Neural-network predictions for materials that may not exist:

Crystal; Space group; Method; Remark; Result
junction between K0.5Na0.5Ta0.5Nb0.5O3 and NaTa0.5Sb0.5O3, strained to SrTiO3 (001); -; an ML model of a dielectric-dependent hybrid + spin-orbit coupling; this method failed a lab check; hole barrier from K0.5Na0.5Ta0.5Nb0.5O3 into NaTa0.5Sb0.5O3 0.5 eV
Al2Ge2O7; C2/m; ML-DFT-r2SCAN; -; ε_∞ (r2SCAN) 3.2
Ni3Au on amorphous HfO2; -; ML-DFT-r2SCAN; "a learned potential made the glass; this method failed a lab check"; Φ_m,eff 4.4 eV
Mn4Co4N2O3; C2/m; ML-DFT-r2SCAN; -; room-temperature resistivity 74 micro-ohm cm
Nb3Sn/Si(100) contact; -; ML-DFT-r2SCAN; -; specific interfacial energy 0.5 J/m^2
TaTiNb2In8C5; P3m1; ML-DFT-PBEsol; -; room-temperature resistivity 19 micro-ohm cm
NiGe4Pd3Rh4; P-62m; ML-DFT-r2SCAN; -; unscreened plasma frequency ω_p from the r²SCAN functional 3.1 eV
Sr9Al2In12Cu3Ir6; Pmm2; ML-DFT-r2SCAN; -; plasma energy ħω_p 2.9 eV